Formula, Symmetry, Theory, Interband ε2 (0.5 eV)
ordered Ga0.2Al0.8Pt, P4/mmm, ML-r2SCAN, 50
CaAg3Zn2, C2/m, ML-r2SCAN, 109
YCa3Ga3 intermetallic, P63/m, ML-r2SCAN, 46
AuC2Hf4Si, P-6m2, ML-r2SCAN, 49
Zn5Ag3, P4/mmm, ML-r2SCAN, 48
Cu4GeSc, F-43m, ML-r2SCAN, 28.4
Ti2RhGa2 intermetallic, P4/mbm, ML-r2SCAN, 36.8
DyPtAs (dysprosium platinum arsenide), Pnma, ML-r2SCAN, 19.1
Sc3Sn7Ru8C2 (scandium tin ruthenium carbide), Cmmm, ML-r2SCAN, 34.3
MgRh5Sb2Y2, P4/mbm, ML-r2SCAN, 54
Au8Be4Pd5S2Sr4Zn7, P4mm, ML-r2SCAN, 70
As7Ba14Sb2Tb, Cmce, ML-r2SCAN+rVV10, 6.0
ScHf4N4, C2/m, ML-r2SCAN, 49
La3Ag, P4/mmm, ML-r2SCAN, 72
SrAu2Zr2 intermetallic, P4/nmm, ML-r2SCAN+rVV10, 48
Ti2IrPt5 intermetallic, Pbam, ML-r2SCAN, 26.1
Sr5Te (strontium telluride), P-62m, ML-r2SCAN, 37.4
Ga4Au3, Immm, ML-r2SCAN, 93
Ca4Sn2N, I41/amd, ML-r2SCAN, 8.6
La4Y6Pd4O9 (lanthanum yttrium palladium oxide), P-62m, ML-r2SCAN, 22.5
ZrAuZnIn, Pmmm, ML-r2SCAN, 39.3
Ag6RhSn2 intermetallic, P-62m, ML-r2SCAN, 83
Hf5RuNi4 intermetallic, P4/mmm, ML-r2SCAN, 76
B4La2Pt3Si2, Cmmm, ML-r2SCAN, 46